Machine-learning estimates, not calculations

{"compound": "2H-tungsten(IV) sulfide", "space_group": "P63/mmc, No. 194", "system": "Ca_W-Si_W", "method": "estimated HSE06", "binding energy Eb (energy cost of separating the pair) for (Ca_W–Si_W) (q = -1) formed from Ca_W (q = -1) + Si_W (q = 0) [eV]": 1}
{"compound": "wurtzite aluminium nitride", "system": "Ga_Al-In_Al", "method": "surrogate HSE06", "binding energy Eb (energy cost of separating the pair) for (Ga_Al–In_Al) (q = 0) formed from Ga_Al (q = 0) + In_Al (q = 0) [eV]": -0.01}
{"compound": "zinc-blende gallium monoarsenide", "system": "Cu_Ga-Fe_Ga", "method": "ML-HSE06", "binding energy Eb (energy cost of separating the pair) for n-type limit, EF = Ec [eV]": -0.6}
{"compound": "wurtzite gallium mononitride", "system": "Be_Ga-Co_i", "method": "estimated HSE06", "binding energy Eb (energy cost of separating the pair) for (Be_Ga–Co_i) (q = +2) formed from Be_Ga (q = 0) + Co_i (q = +2) [eV]": 2.09}
{"compound": "rhombohedral LaAlO3", "space_group": "R-3c", "system": "Mn on La's site next to Si on Al's site", "method": "estimated HSE06", "binding energy Eb (energy cost of separating the pair) for neutral pair from neutral constituents [eV]": 3.52}
{"compound": "h-boron nitride", "space_group": "P63/mmc, No. 194", "system": "N_B-Cu_i", "method": "ML-predicted HSE06", "binding energy Eb (energy cost of separating the pair) for (N_B–Cu_i) (q = 0) formed from N_B (q = 0) + Cu_i (q = 0) [eV]": 2.57}
{"compound": "diamond-cubic germanium", "system": "Be_i-Na_i", "method": "ML-HSE06", "binding energy Eb (energy cost of separating the pair) for EF = Ev + Eg/2 [eV]": 0.44}
{"compound": "monoclinic HfO2", "space_group": "P21/c", "system": "interstitial Be next to interstitial F", "method": "ML-HSE06", "binding energy Eb (energy cost of separating the pair) for (Be_i–F_i) (q = -1) formed from Be_i (q = 0) + F_i (q = -1) [eV]": 0.34}
{"compound": "β-trisilicon tetranitride", "system": "Ge_Si-Se_N", "method": "estimated HSE06", "binding energy Eb (energy cost of separating the pair) for p-type limit, EF = Ev [eV]": 0.04}
{"compound": "cubic diindium trioxide", "system": "B_In-Ga_In", "method": "estimated HSE06", "binding energy Eb (energy cost of separating the pair) for (B_In–Ga_In) (q = +1) formed from B_In (q = +1) + Ga_In (q = 0) [eV]": 0.22}
{"compound": "C", "space_group": "Fd-3m", "system": "B on C's site next to Ni on C's site", "method": "ML-HSE06", "binding energy Eb (energy cost of separating the pair) for (B_C–Ni_C) (q = +1) formed from B_C (q = -1) + Ni_C (q = +1) + h⁺ [eV]": 2.51}
{"compound": "α-quartz silicon(IV) oxide", "system": "Na_i-O_i", "method": "ML-HSE06", "binding energy Eb (energy cost of separating the pair) for neutral pair from neutral constituents [eV]": 4.86}
{"compound": "c-elemental silicon", "system": "Na_i-Ni_i", "method": "estimated HSE06", "binding energy Eb (energy cost of separating the pair) for neutral pair from neutral constituents [eV]": 0.06}
{"compound": "zinc-blende aluminium arsenide", "system": "Lu_Al-V_Al", "method": "surrogate HSE06", "binding energy Eb (energy cost of separating the pair) for (Lu_Al–V_Al) (q = +1) formed from Lu_Al (q = 0) + V_Al (q = +1) [eV]": 0.36}
{"compound": "zinc-blende SiGe", "space_group": "F-43m", "system": "Bi on Ge's site next to S on Si's site, an ordered alloy", "method": "ML-estimated HSE06", "binding energy Eb (energy cost of separating the pair) for (Bi_Ge–S_Si) (q = +1) formed from Bi_Ge (q = +1) + S_Si (q = 0) [eV]": 0.84}
{"compound": "α-tin(II) oxide", "system": "Te_O-F_i", "method": "ML-estimated HSE06", "binding energy Eb (energy cost of separating the pair) for neutral pair from neutral constituents [eV]": 0.37}
{"compound": "alpha-Al2O3", "space_group": "R-3c", "system": "F on O's site next to Mo on Al's site", "method": "ML-predicted HSE06", "binding energy Eb (energy cost of separating the pair) for (F_O–Mo_Al) (q = +3) formed from F_O (q = +1) + Mo_Al (q = +2) [eV]": -0.88}
{"compound": "cubic Y2O3", "space_group": "Ia-3", "system": "Cd on Y's site next to interstitial Fe", "method": "surrogate HSE06", "binding energy Eb (energy cost of separating the pair) for (Cd_Y–Fe_i) (q = -3) formed from Cd_Y (q = -3) + Fe_i (q = 0) [eV]": 0.64}
{"compound": "tetragonal strontium titanium trioxide", "system": "K_Sr-Y_Ti", "method": "ML-HSE06", "binding energy Eb (energy cost of separating the pair) for (K_Sr–Y_Ti) (q = -2) formed from K_Sr (q = -1) + Y_Ti (q = -1) [eV]": -0.25}
{"compound": "β-gallium sesquioxide", "space_group": "C2/m, No. 12", "system": "N_O-O_i", "method": "surrogate HSE06", "binding energy Eb (energy cost of separating the pair) for (N_O–O_i) (q = +3) formed from N_O (q = +2) + O_i (q = +1) [eV]": 1.64}
{"compound": "CaF2", "space_group": "Fm-3m", "system": "C on F's site next to a vacancy of F", "method": "ML-predicted HSE06", "binding energy Eb (energy cost of separating the pair) for neutral pair from neutral constituents [eV]": 3.87}
{"compound": "indium gallium zinc oxide", "space_group": "P2/m, No. 10", "system": "Be_In-Sr_In, long-range-ordered alloy", "method": "ML-HSE06", "binding energy Eb (energy cost of separating the pair) for neutral pair from neutral constituents [eV]": 1.08}
{"compound": "zinc-blende indium monophosphide", "space_group": "F-43m, No. 216", "system": "Al_In-Ca_In", "method": "surrogate HSE06", "binding energy Eb (energy cost of separating the pair) for (Al_In–Ca_In) (q = -1) formed from Al_In (q = 0) + Ca_In (q = -1) [eV]": 0.03}
{"compound": "2H-WSe2", "space_group": "P63/mmc", "system": "Ti on W's site next to a vacancy of W", "method": "ML-predicted HSE06", "binding energy Eb (energy cost of separating the pair) for (Ti_W–V_W) (q = -2) formed from Ti_W (q = -1) + V_W (q = -1) [eV]": 0.56}